compound; symmetry; theory; remark; highest Γ-point phonon frequency [cm^-1]
CuGaSeS; I212121; ML-HSEsol; without LO-TO splitting; 343
AlCdCuSn; P3m1, No. 156; ML-r2SCAN; without LO-TO splitting; 271
Ba₂AuN; R3̄m, No. 166; ML-r²SCAN+rVV10; without LO-TO splitting; 342
Sc₂P₃N₇; P4̄2₁m, No. 113; ML-r2SCAN; without LO-TO splitting; 1190